formula; method; remark; W_sep [J/m^2]
Rh(111) on Cu2O(111) (cuprite structure); ML-r2SCAN+rVV10; this method failed a lab check; 2.43
Sn (100) on top of PbWO4 (101) (scheelite structure); ML-r2SCAN+rVV10; this method failed a lab check; 0.37
Pd (001) on top of ZrC (001) (rock salt structure); ML-r2SCAN+rVV10; this method failed a lab check; 3.35
K (110) on top of LiTaO3 (10−10) (lithium niobate structure); ML-r2SCAN+rVV10; this method failed a lab check; 0.63
Mg(0001) on Al2SiO5(101) (andalusite structure); ML-r2SCAN+rVV10; this method failed a lab check; 0.71
Ni(111) on YSi(010) (CrB structure); ML-r2SCAN+rVV10; this method failed a lab check; 3.00
Ru (0001) on top of Ni2B (101) (CuAl2 structure); ML-r2SCAN+rVV10; this method failed a lab check; 4.82
Re (0001) on top of LaGaO3 (010) (orthorhombic perovskite structure); ML-r2SCAN+rVV10; this method failed a lab check; 2.50